At the ML-DFT-r2SCAN level, N and Ga on each other's sites in Ga₂N (P3m1) (charge: 0) shows an energy to exchange two nearby atoms of 5.18 eV.